Predictions of a model fitted to DFT for materials that may not exist (not first-principles results).

| formula | symmetry | functional | C13 [GPa] |
|---|---|---|---|
| hexagonal Sc₂Rh₃Ir₃As₄ | No. 187 | ML-r2SCAN | 147 |
| tetragonal Ag₅SiAs | No. 123 | ML-r2SCAN | 79 |
| Gd2MoMg2 | P42/mnm | ML-r2SCAN | 35 |
| monoclinic Sr₃Zn₂La₂ | No. 12 | ML-r2SCAN | 13 |
| orthorhombic Ho₅Al₂In₄ | No. 55 | ML-r2SCAN | 44 |
| orthorhombic Al₂Fe₃Co₁₂Cu₁₂ | No. 39 | ML-r2SCAN | 117 |
| Gd14Pt3Rh3 | P4/m | ML-r2SCAN | 49 |
| hexagonal Zr₂IrAl₃ | No. 194 | ML-r2SCAN | 97 |
| monoclinic Gd₄CNF₂ | No. 10 | ML-r2SCAN | 66 |
| tetragonal Pd₂WAl | No. 123 | ML-r2SCAN | 177 |
| orthorhombic Mg₁₄ZnGa | No. 38 | ML-r2SCAN | 27 |
| CuGeSe2 | R-3m | ML-r2SCAN | 55 |
| tetragonal WZrCa₂ | No. 99 | ML-r2SCAN | 20 |
| monoclinic CoTeSe₄ | No. 12 | ML-r²SCAN+rVV10 | 28 |
| tetragonal BaSr₄Ti₅O₁₅ | No. 123 | ML-r2SCAN | 114 |
| orthorhombic NbV₂Rh | No. 40 | ML-r2SCAN | 130 |
| orthorhombic GdYO₃ | No. 62 | ML-r2SCAN | 105 |
| CaZnAl3 | R3m | ML-r2SCAN | 35 |
| tetragonal CrMn₂CoN | No. 115 | ML-r2SCAN | 73 |
| monoclinic La₃Ag₂Cu₄ | No. 12 | ML-r2SCAN | 51 |
| tetragonal CoRh₅Ga₄ | No. 123 | ML-r2SCAN | 167 |
| monoclinic Ca₂Y₅Zn₂Co | No. 14 | ML-r2SCAN | 27 |
| tetragonal Ti₅RuZn₄ | No. 123 | ML-r2SCAN | 114 |
| hexagonal LaMg₂Zn₃ | No. 191 | ML-r2SCAN | 32 |
| monoclinic Pd₄Pt₂Au₃ | No. 12 | ML-r2SCAN | 151 |
| trigonal HfTi₂Sc₃ | No. 164 | ML-r2SCAN | 39 |
| tetragonal HoMnSi₂As₂ | No. 99 | ML-r2SCAN | 45 |
| tetragonal Ca₄Y₅Th₃Pd₃ | No. 122 | ML-r2SCAN | 28 |
| tetragonal SrPdRu₃ | No. 107 | ML-r2SCAN | 89 |
| tetragonal SrRhSnGe₂ | No. 107 | ML-r2SCAN | 63 |
| hexagonal SrSc₅Mg₃ | No. 193 | ML-r2SCAN | 19 |
| monoclinic Y₈NiPd₂ | No. 12 | ML-r2SCAN | 42 |